Formula & Method & Remark & E$_{form}$ [eV atom⁻¹] \\
\hline
non-crystalline SiO$_{2}$-CaO-Al$_{2}$O$_{3}$-ZrO$_{2}$ (29.8 mol% CaO, 15.5 mol% ZrO$_{2}$ and 10.5 mol% Al$_{2}$O$_{3}$, balance SiO$_{2}$) & ML-r2SCAN+rVV10 & a learned potential made the glass & -3.2 \\